| crystal | symmetry | method | remark | result |
|---|---|---|---|---|
| LiCrO2 | R3m | ML-r2SCAN and HSE06 | - | low-frequency dielectric constant 12.7 |
| amorphous Si95Mn5 oxynitride with 23% N | - | an ML model of a learned potential | - | density ρ 2.54 g/cc |
| Ce2O5Si | No. 15 | ML-HSE06 | without LO-TO splitting | highest Γ-point phonon frequency 969 cm⁻¹ |
| B6C3Th2Y(0001) surface | No. 191 | ML-r2SCAN | - | specific surface energy 2.06 J/m^2 |